Output of a DFT surrogate for materials that may not exist

We ran ML-r2SCAN meta-GGA on TiFe2Ge5 in I4/mmm and found that its interband imaginary permittivity ε″ at 1.25 eV is 40.0.